# Approximate values from a learned model

Mn3Ga (P63/mmc)
functional: ML-r2SCAN
N(E_F): 0.60 per eV per atom

LiCo2As3O10 (P21/m)
functional: ML-HSE06
normal-incidence reflectivity from ε_∞: 0.08